Estimates, from a fitted model

Here, SmBSb2O7.2S0.8 has an ML-estimated forbidden gap of 3.2 eV.